Output of a DFT surrogate for real and hypothetical materials (not calculations)

Task: estimate the ML-r²SCAN result for Br2 Ca6 H1 N3 in P-3m1, trigonal.
Answer: bulk modulus 60 GPa

Q: What does ML-r2SCAN+rVV10 give for La2 Si1 Sn4 in C2/m, monoclinic?
A: The bulk modulus is 60 GPa.

Task: estimate the ML-r²SCAN result for cesium copper scandium selenide (CsCu₂Sc₃Se₆) in C2/m, monoclinic.
Answer: bulk modulus 50.7 GPa

Task: estimate the ML-r²SCAN result for Rb3Ba2AgSb2 in P63/mmc.
Answer: bulk modulus 17.9 GPa